Compound & Space group & Method & Workfunction [eV] \\
\hline
Nb$_2$Cu$_2$B(100) & P$\bar{4}$2$_1$m, No. 113 & ML-DFT (r2SCAN) & 4.17 \\
half-Heusler HfOsTe(100) & - & ML-r2SCAN+rVV10 & 3.71 \\